Surrogate-model predictions

formula	theory	remark	result
Fm-3m TaC(100) on R-3 In6WO12(12-3-1)	surrogate r²SCAN+rVV10	this method failed a lab check: work of separation	work of separation per unit area 1.8 J/m2
cubic V3Ge(111) on top of trigonal Ag2BaS2(0001)	surrogate r²SCAN+rVV10	this method failed a lab check: work of separation	work of separation per unit area 2.2 J/m2
hexagonal PdTe(10-10) on top of orthorhombic Ti9Se2(010)	surrogate r²SCAN+rVV10	-	work of separation per unit area 1.7 J/m2
cubic ScAl3(111) on top of ilmenite-type CaSnO3(0001)	surrogate r²SCAN+rVV10	this method failed a lab check: work of separation	work of separation per unit area 1.3 J/m2
α-CdP2(010) on top of orthorhombic SrCaSn(100)	surrogate r²SCAN+rVV10	-	work of separation per unit area 1.7 J/m2
Pbcn W2C(111) on Pm-3n V3Sb(100)	surrogate r²SCAN+rVV10	-	work of separation per unit area 4.8 J/m2
hexagonal Co(0001) on top of zinc-blende ZnTe(110)	surrogate r²SCAN+rVV10	this method failed a lab check: work of separation	work of separation per unit area 1.4 J/m2
ZrSiO4(100)/Ti(0001) interface	surrogate r²SCAN+rVV10	this method failed a lab check: a work of adhesion's change between two substrates	interface separation energy 2.1 J/m2
trigonal Ni2In3(01-11) on top of rutile IrO2(110)	surrogate r²SCAN+rVV10	-	work of separation per unit area 2.3 J/m2
rhombohedral HgIn(01-12) on top of rhombohedral GeTe(11-20)	surrogate r²SCAN+rVV10	this method failed a lab check: work of separation	work of separation per unit area 0.7 J/m2
P6/mmm BaAg5(10-10) on I4/mmm Ca4As2O(001)	surrogate r²SCAN+rVV10	this method failed a lab check: work of separation	work of separation per unit area 1 J/m2
cubic FeNi3(110) on top of orthorhombic RuGa2(111)	surrogate r²SCAN+rVV10	this method failed a lab check: work of separation	work of separation per unit area 3.2 J/m2
hexagonal Hf2S(10-12) on top of orthorhombic MgGeN2(100)	surrogate r²SCAN+rVV10	this method failed a lab check: work of separation	work of separation per unit area 2.8 J/m2
Pm-3m YbHg(100) on I4/mmm Na3PaF8(110)	surrogate r²SCAN+rVV10	this method failed a lab check: work of separation	work of separation per unit area 1.1 J/m2
cubic TiNiSn(100) on top of orthorhombic Sb2S3(100)	surrogate r²SCAN+rVV10	-	work of separation per unit area 1.5 J/m2
P63/m Ti3Se4(10-10) on F-43m DyNiSb(110)	surrogate r²SCAN+rVV10	this method failed a lab check: work of separation	work of separation per unit area 1.4 J/m2
P6/mmm YB2(10-11) on Fm-3m Au(110)	surrogate r²SCAN+rVV10	-	work of separation per unit area 2.8 J/m2
rhombohedral B6P(10-11) on top of cubic GaSb(110)	surrogate r²SCAN+rVV10	-	work of separation per unit area 2.1 J/m2
Fm-3m Co2MnGa(100) on P63/mcm Sc5Ge3(10-10)	surrogate r²SCAN+rVV10	-	work of separation per unit area 3.8 J/m2
antifluorite Ir2P(111) on top of orthorhombic Pb3O4(100)	surrogate r²SCAN+rVV10	this method failed a lab check: work of separation	work of separation per unit area 1.4 J/m2
hexagonal Pd2Si(11-21) on top of hexagonal Tb(10-10)	surrogate r²SCAN+rVV10	-	work of separation per unit area 3.3 J/m2
orthorhombic IrSi(010) on top of hexagonal Ru2B3(10-10)	surrogate r²SCAN+rVV10	-	work of separation per unit area 3.8 J/m2
Pnma Cr3C(001) on Fm-3m LuS(100)	surrogate r²SCAN+rVV10	-	work of separation per unit area 2.5 J/m2
ZnF2(100)/K(110) interface	surrogate r²SCAN+rVV10	this method has passed no lab check, and failed one on pairs that react	interface separation energy 0.8 J/m2